1. monolayer MoSSe (Se side down) on CoSi2(111): ML-r²SCAN+rVV10 with HSE06 band edges (remark: this method failed a lab check) Schottky barrier height for electrons 1.41 eV
2. monolayer SnO on Cu(111): ML-r²SCAN+rVV10 with HSE06 band edges (remark: this method failed a lab check) Schottky barrier height for electrons 1.47 eV